ML-r²SCAN gives Ni4CoV3 (space group I4/mmm) a longitudinal sound speed of 6.58 km/s.
ML-r²SCAN predicts that AlCoCu2 (space group P4/mmm) has a longitudinal sound speed of 5.97 km/s.
ML-r²SCAN+rVV10 gives CaAg2SnS4 (space group I222) a longitudinal sound speed of 3.36 km/s.
ML-r²SCAN gives SmRh2P2C (space group I4/mmm) a longitudinal sound speed of 6.05 km/s.
ML-r²SCAN predicts that TlRbO2 (space group R-3m) has a longitudinal sound speed of 4.01 km/s.
ML-r²SCAN predicts that Cu4Al8ScLa3Sr6 (space group P4/mmm) has a longitudinal sound speed of 4.15 km/s.
ML-r²SCAN predicts that Mo3In2Ta2 (space group I-43d) has a longitudinal sound speed of 4.84 km/s.
ML-r²SCAN+rVV10 predicts that AgAsS (space group Pnma) has a longitudinal sound speed of 3.75 km/s.